Task: estimate the ML-r2SCAN result for orthorhombic SbAl2Se (Pmm2).
Answer: bulk modulus B0 36.9 GPa

Task: estimate the ML-r2SCAN+U result for monoclinic In3Ga2FeAu6O18 (C2/c).
Answer: bulk modulus B0 159 GPa

Q: What does ML-r2SCAN give for tetragonal Ca4Cu3Pd (P4/mmm)?
A: The bulk modulus B0 is 44.9 GPa.

Task: estimate the ML-r2SCAN result for Hf7TiAg7Ir (Pbam).
Answer: bulk modulus B0 127 GPa